Rough figures, taken from calculations and perturbed at random.

Turning to Mn in the Cu matrix (T = 900 K), the approximate r2SCAN segregation energy at the most favourable site amounts to -0.6 eV.
The approximate HSE06 + SOC prediction for the impurity segregation energy from the bulk of As for Si in plane 5 (site 8, with 4 Si as neighbours) at a contact of amorphous Ti0.50Si0.50 on Si, wide sample 1 is about -0.35 eV.
The approximate r²SCAN+rVV10 with HSE06 band edges value of the conduction band lineup (HfO2 measured from Sr3GeO) for P42/nmc HfO2(001)/Pnma Sr3GeO(010) is about 0.09 eV.
Note that the approximate PBE0 binding energy of the complex for Al_Si⁻ + Li_i⁺ → (Al_Si–Li_i)⁰ (isolated defects minus complex) for the Al–Li complex (Al_Si–Li_i) in quartz (silicon(IV) oxide) (P3221, #154) is about 1.3 eV.
If you need the binding energy of the complex for Fermi level at the conduction band minimum (isolated defects minus complex) for the F–vacancy complex (F_O–V_Zr) in monoclinic zirconium(IV) oxide (remark: F_O–v_Zr can rearrange into a lower defect; v_Zr can rearrange into a lower defect), approximate HSE06 gives 1.7 eV.
